Surrogate-model predictions

| compound | symmetry | case | method | migration barrier [eV] |
|---|---|---|---|---|
| bcc niobium | - | diffusion of Nb-site Pt via Nb vacancies | ML-predicted r²SCAN | 1.45 |
| tetragonal zirconia | - | La diffusing interstitially, q = +3 | ML-r²SCAN | 2.39 |
| ZnSe | F-43m | F migration by the vacancy mechanism, zinc-blende, on Se's site, paired with a vacancy of Se, charge +1 | ML-r²SCAN | 2.24 |
| θ-alumina | - | Ni diffusing interstitially, q = +1 | ML-predicted r²SCAN | 0.17 |
| BeO | P63mc | La migration by the vacancy mechanism, wurtzite, on Be's site, paired with a vacancy of Be, charge -1 | ML-r²SCAN | 2.58 |
| zinc-blende indium phosphide | - | Lu diffusing interstitially, q = +3 | ML-estimated r²SCAN | 1.65 |
| wurtzite aluminum nitride | - | Mn diffusing interstitially, q = 0 | ML-predicted HSE | 1.16 |
| fluorite-type calcium fluoride | - | Br diffusing interstitially, q = -1 | estimated r²SCAN | 0.87 |
| wurtzite zinc oxide | - | diffusion of O-site P via O vacancies, q = +1 | estimated HSE | 1.86 |
| 4H-silicon carbide | - | diffusion of C-site Cl via C vacancies, q = +1 | estimated r²SCAN | 4.14 |
| β-gallium oxide | - | C diffusing interstitially, q = +2 | ML-estimated r²SCAN | 1.36 |
| diamond-cubic germanium | - | diffusion of Ge-site I via Ge vacancies, q = -1 | ML-r²SCAN | 1.45 |
| hcp ruthenium | - | diffusion of Ru-site Sc via Ru vacancies | ML-estimated r²SCAN | 2.44 |
| AlAs | F-43m | Re migration by the vacancy mechanism, zinc-blende, on Al's site, paired with a vacancy of Al, charge -3 | ML-predicted HSE | 2.26 |
| anatase titanium dioxide | - | F diffusing interstitially, q = -1 | ML-predicted r²SCAN | 0.56 |
| TaC | Fm-3m | P migration by the vacancy mechanism, rock-salt, on C's site, paired with a vacancy of C | estimated r²SCAN | 3.89 |